# Output of a DFT surrogate for possibly hypothetical materials

Compound & Space group & Case & Theory & Remark & Result \\
\hline
CrFe$_{4}$Ag$_{2}$P$_{2}$O$_{15}$ & P$\bar{1}$, No. 2 & - & ML-r2SCAN+U & - & hole mass 9.0 m_e \\
a-Te$_{0.77}$As$_{0.23}$ & - & - & ML-HSE06 & a learned potential made the glass & estimated gap without tail states 1.20 eV \\
SrMnPuO$_{6}$ & P$\bar{3}$1c, No. 163 & - & ML-r2SCAN & - & static dielectric constant 15.4 \\
K$_{2}$TlInBr$_{6}$ & R3, No. 146 & - & ML-r2SCAN+rVV10 & - & hole mass 1.34 m_e \\
Pca21 ZrO2(110) on Fm-3m ZrO2(111) & - & - & ML-r2SCAN+rVV10 with HSE06 band edges & - & valence offset (film less substrate) -0.23 eV \\
Al$_{2}$GeTe & I$\bar{4}$2d, No. 122 & absolute temperature 300 K & ML-r2SCAN+rVV10 & - & isotopically pure lattice thermal conductivity 24.2 W/(m K) \\
TlBa$_{4}$InTa$_{2}$O$_{12}$ & R$\bar{3}$, No. 148 & - & ML-r2SCAN & - & electronic permittivity 4.64 \\
NaMg$_{2}$I$_{5}$ & Cmcm, No. 63 & - & ML-HSE06 & - & estimated band gap 3.99 eV \\
Bi$_{4}$AsAuS$_{7}$(110) surface & P$\bar{1}$, No. 2 & - & ML-r2SCAN+rVV10 & - & ionization potential 5.33 eV \\
HgFeMoO$_{4}$(001) surface & I$\bar{4}$m2, No. 119 & - & ML-r2SCAN+U+rVV10 & - & ionization potential 5.72 eV \\
CuGa2AsSe2 & I-4m2 & Cu vacancy & ML-DD-RSH-CAM & further charges may be stable & transition level above valence band (0/-1) 0.04 eV \\
HgIn$_{2}$Se$_{2}$ & P$\bar{6}$m2, No. 187 & - & ML-r2SCANh & - & electronic permittivity 7.07 \\
La$_{8}$Ni$_{12}$Bi$_{6}$O$_{41}$ & F$\bar{4}$3m, No. 216 & - & ML-r2SCAN+U & - & plasma frequency 0.95 eV \\
bilayer MgIn2S6 & - & - & ML-r2SCAN+rVV10 & this method failed a lab check & work of separation 0.390 J/m² \\
SrTm$_{2}$CoO$_{5}$(100) surface & Pnma, No. 62 & from the bulk band edges & ML-HSE06 & 4f levels left out & ionization potential 4.93 eV \\
CsTl2YI6 & P-1 & - & ML-r2SCAN+rVV10 & - & shear modulus 5.0 GPa \\
tungsten disilicide (110) (I4/mmm)/hafnium oxide (10$\bar{1}$) (P2$_{1}$/c) & - & - & ML-r2SCAN+rVV10 with HSE06 band edges & this method failed a lab check & electron barrier 1.96 eV \\
NiInTe & F-43m & - & ML-r2SCAN & - & plasma frequency 5.28 eV \\
amorphous silicon aluminum boron oxynitride (Al/(Si+Al+B) = 0.28, B/(Si+Al+B) = 0.11, N/(N+O) = 0.37) & - & - & ML-r2SCAN with HSE06's shift & a learned potential made the glass; this method failed a lab check & estimated Tauc gap 5.40 eV \\
Lu3AlO6 & Cmc21 & I on O's site & ML-r2SCAN with HSE06 band edges & further charges may be stable & transition level above valence band (+1/0) 4.96 eV \\
Mo3Ge on diamond(111) & - & - & ML-r2SCAN with HSE06 band edges & this method failed a lab check & electron barrier 4.19 eV \\
Tb$_{2}$Si$_{6}$NiBRu$_{2}$ & I4mm, No. 107 & - & ML-r2SCAN & - & resistivity at 300 K 37.0 μΩ cm \\
CeCuAsH(01$\bar{1}$2) surface & P$\bar{3}$m1, No. 164 & - & ML-r2SCAN & - & surface energy 0.96 J/m² \\
RbTi$_{2}$(PO$_{4}$)$_{3}$ & R$\bar{3}$, No. 148 & F$_{\mathrm{O}}$, optimal growth conditions for forming the defect & ML-r2SCAN with HSE06 band edges & further charges may be stable & formation energy with Fermi level in mid gap -0.63 eV \\
Ta$_{5}$N & R$\bar{3}$m, No. 166 & - & ML-r2SCAN & without LO-TO splitting & highest zone-center phonon frequency 572 cm⁻¹ \\
β-In2Se3/β-Al0.25In0.25Ga1.5O3 on β-In0.5Ga1.5O3(001) & - & - & an ML model of a dielectric-dependent hybrid + SOC & this method failed a lab check & electron barrier from the first layer into the second 1.12 eV \\
MgCdTe$_{2}$ & I$\bar{4}$2d, No. 122 & Li$_{\mathrm{Mg}}$, optimal growth conditions for forming the defect & ML-r2SCAN+rVV10 with HSE06 band edges & further charges may be stable & formation energy with Fermi level in mid gap 0.18 eV \\
CaPdSn$_{4}$ & Cmcm, No. 63 & - & ML-r2SCAN & - & resistivity at 300 K 30.9 μΩ cm \\
LaAsTe (001) (Pnma) covered by AgLaOS (001) (P4/nmm) & - & - & ML-r2SCAN+rVV10 & this method failed a lab check & work of separation 1.40 J/m² \\
Y$_{7}$In$_{3}$Re$_{2}$Te$_{3}$O$_{28}$ & Cmc2$_{1}$, No. 36 & - & ML-r2SCAN & - & bulk modulus 108 GPa \\
monolayer ZrS2 on PtTe & - & - & ML-r2SCAN+rVV10 & - & unrelaxed work of separation 0.29 J/m² \\
amorphous Ta oxynitride with 47% N & - & - & ML-r2SCAN+rVV10 & a learned potential made the glass & Young's modulus 142 GPa \\